| compound | space group | case | theory | IP [eV] |
|---|---|---|---|---|
| Al4Fe2Si3OsRu | P-1 | (011) surface, from the bulk band edges | ML-DFT (r2SCAN) | 4.5 |
| Cs4Cu6O5 | P63/m | (21-30) surface, from the bulk band edges | ML-hybrid DFT (HSE06) | 3.1 |
| C9H11N3O2 | Pbca | (210) surface, from the bulk band edges | ML-DFT (r2SCAN) | 5.6 |
| (101) AlMg2CuSe4 surface | No. 121 | from the bulk band edges | ML-DFT (r2SCAN) | 5.4 |
| (11-20) Ga3Zr3Mg3Ge6N17 surface | No. 160 | from the bulk band edges | ML-hybrid DFT (HSE06) | 5.3 |
| (11-20) Zn4SeTe3 surface | No. 160 | from the bulk band edges | ML-hybrid DFT (HSE06) | 5.6 |
| (210) BiSbSe3 surface | No. 62 | from the bulk band edges | ML-DFT (r2SCAN) | 5.4 |
| (100) CrBiSe surface | No. 198 | from the bulk band edges | ML-hybrid DFT (HSE06) | 4.9 |
| (010) Al2MgTe2S2 surface | No. 66 | from the bulk band edges | ML-hybrid DFT (HSE06) | 6.2 |
| (111) WGdO4 surface | No. 65 | from the bulk band edges | ML-hybrid DFT (HSE06) | 5.0 |
| (101) RbSbOSe surface | No. 9 | from the bulk band edges | ML-DFT (r2SCAN) | 4.5 |
| LiCdSb | Pnma | (001) surface, from the bulk band edges | ML-r²SCAN+rVV10 | 3.7 |
| (101) InCd2NaTe4 surface | No. 121 | from the bulk band edges | ML-hybrid DFT (HSE06) | 5.6 |
| (10-1) UCdBa2O6 surface | No. 14 | from the bulk band edges | ML-hybrid DFT (HSE06) | 6.4 |
| (111) NaAsTe2 surface | No. 15 | from the bulk band edges | ML-r²SCAN+rVV10 | 4.8 |
| (001) Hf7TeO16 surface | No. 4 | from the bulk band edges | ML-DFT (r2SCAN) | 6.8 |
| (010) barium antimonate surface | No. 15 | from the bulk band edges | ML-hybrid DFT (HSE06) | 7.7 |
| (110) NbCrAlO6 surface | No. 102 | from the bulk band edges | ML-DFT (r2SCAN) | 6.7 |
| (111) C18H32MnMg2O8P2 surface | No. 2 | from the bulk band edges | ML-hybrid DFT (HSE06) | 5.1 |
| Ba3GaPS7 | Pnma | (102) surface, from the bulk band edges | ML-r²SCAN+rVV10 | 5.0 |
| (111) Al3CoO6 surface | No. 12 | from the bulk band edges | ML-DFT (r2SCAN) | 7.0 |
| (110) rubidium cadmium fluoride surface | No. 221 | from the bulk band edges | ML-DFT (r2SCAN) | 7.7 |
| YGaTeO6 | P-31c | (10-12) surface, from the bulk band edges | ML-hybrid DFT (HSE06) | 8.7 |
| (10-14) nickel dioxide surface | No. 186 | from the bulk band edges | ML-DFT (r2SCAN) | 7.7 |